Neural-network predictions for real and hypothetical materials

AlAs0.625Sb0.375/In0.625Al0.375As on GaAs(001) by ML-HSE06 with spin–orbit coupling (remark: this method failed a lab check) → CBM of the second layer relative to the first layer -0.15 eV
interface of CdS₀.₃₇₅Se₀.₅₆₂₅Te₀.₀₆₂₅ with InₓAl₁₋ₓSb (x = 0.625) grown on GaSb(001) by ML-HSE06 with spin–orbit coupling (remark: this method failed a lab check) → CBM of the second layer relative to the first layer 0.90 eV